ML-r2SCAN meta-GGA predicts that a MgEr contact on Ge(001) has an interface energy of -1.67 J/m².
ML-r2SCAN meta-GGA gives Ni₈P₉Ta₈₃ metallic glass (remark: a learned potential made the glass) a density of 15.24 g/cm³.
ML-r2SCAN meta-GGA predicts that Si₇PtC₈ (010) (Pmc2₁) (from the bulk band edges) has an ionization potential of 5.19 eV.
an ML model of a dielectric-dependent hybrid + spin-orbit coupling gives KTa0.75Nb0.25O3/YInO3 on KTa0.25Nb0.75O3(001) (remark: this method failed a lab check) a hole barrier from the first layer into the second of -0.12 eV.
ML-r2SCAN+rVV10 predicts that Si₃H₁₂C₄S₉N₄ (P2₁/c) has a mean electron effective mass of 4.0 electron masses.
ML-r2SCAN meta-GGA predicts that Tl in Ru at 700 K has a free energy of segregation to grain boundaries of -0.95 eV.
ML-HSE06 + spin-orbit coupling predicts that the AlSb₀.₉₃₇₅As₀.₀₆₂₅/Ga₀.₁₂₅Al₀.₈₇₅Sb interface grown on InAs₀.₅₆₂₅P₀.₄₃₇₅(001) (remark: this method failed a lab check) has a hole barrier from the first layer into the second of -0.11 eV.
ML-r2SCAN meta-GGA predicts that Mn₂La₂O₃Se₂ (I4/mmm) has a bulk modulus of 84 GPa.
ML-r2SCAN+rVV10 predicts that K4TlVMo2O12 (P-3) has a shear modulus of 17.2 GPa.
ML-r2SCAN+rVV10 with HSE06 band edges predicts that a ThN(100) contact to MgZrO₃(101) [Pnma] (remark: this method failed a lab check) has an electron barrier of 0.81 eV.
ML-r2SCAN meta-GGA gives BaZr₄As₆O₂₄ (R3̄) an electronic permittivity of 3.09.
ML-r2SCAN meta-GGA predicts that a neutral Ho monovacancy in zircon-type CrHoO₄ (Ho-rich chemical potentials) has a formation energy of 10.82 eV.
an ML model of a dielectric-dependent hybrid + spin-orbit coupling predicts that the PbTi₀.₇₅Zr₀.₂₅O₃/LaSc₀.₇₅Al₀.₂₅O₃ interface grown on YGa₀.₂₅Lu₀.₇₅O₃(001) (remark: this method failed a lab check) has an electron barrier from the first layer into the second of 2.92 eV.
an ML model of the study of adsorption in HSE06+D4 (starting from r2SCAN's structures) gives the (113) surface of Bi2Ti3Se7S (P-1) an adsorption energy of CO by HSE06+D4 of -0.66 eV.
ML-r2SCAN meta-GGA gives GaCrRh₂ (I4/mmm) a formation energy of -0.49 eV per atom.
an ML model of a dielectric-dependent hybrid + spin-orbit coupling gives the BaTiO₃/Sr₀.₅Ba₀.₅TiO₃ interface grown on SrTiO₃(001) (remark: this method failed a lab check) an electron barrier from the first layer into the second of 0.02 eV.
ML-r2SCAN+rVV10 with HSE06 band edges predicts that a Ni(100) contact to Rb₂P₃(111) (remark: this method failed a lab check) has an electron barrier of 0.69 eV.
ML-HSE06 + spin-orbit coupling predicts that the Ga₀.₂₅Al₀.₇₅P/Ga₀.₈₇₅In₀.₁₂₅As interface grown on Al₀.₈₇₅Ga₀.₁₂₅P(001) (remark: this method failed a lab check) has a hole barrier from the first layer into the second of -1.22 eV.
ML-r2SCAN meta-GGA predicts that FePSe (Pmn21) has a plasma frequency of 1.74 eV.
ML-r2SCAN meta-GGA gives Sn₄Mg₂La₃ (131) (C2/m) a surface energy of 0.74 J/m².
an ML model of a dielectric-dependent hybrid + spin-orbit coupling predicts that the La₀.₅Y₀.₅Al₀.₅Sc₀.₅O₃/KTaO₃ interface grown on K₀.₅Ag₀.₅NbO₃(001) (remark: this method failed a lab check) has an electron barrier from the first layer into the second of -2.79 eV.
ML-r2SCAN+rVV10 predicts that amorphous Ta88Bi12 oxide (remark: a learned potential made the glass) has a density of 7.71 g/cm³.
ML-HSE06 hybrid DFT predicts that interstitial Zn in Zn2SnO4 (P4122) (remark: further charges may be stable) has a transition level above valence band (+1/0) of 3.28 eV.
ML-r2SCAN meta-GGA gives Y₆SiPt₂ (P2₁/c) a plasma frequency of 1.50 eV.